Approximate values from a learned model.

compound	symmetry	method	ρ(300 K) [μΩ-cm]
LuFeBC	Pmc21	ML-GGA-PBEsol	52
C6F4LiRu2Y2Zn4	P1, No. 1	ML-r²SCAN	53
AlFe3	Pmmn, No. 59	ML-r²SCAN	22.0
Fe10In3Mn3Rh2Ti6	P1, No. 1	ML-GGA-PBEsol	74
Hf2OsRh	Fm-3m, No. 225	ML-r²SCAN	15.1
COZn4	R3m, No. 160	ML-r²SCAN	22.9
IrRu5	I4/mcm, No. 140	ML-r²SCAN	9.6
CLa3Te	Pnma, No. 62	ML-r²SCAN	180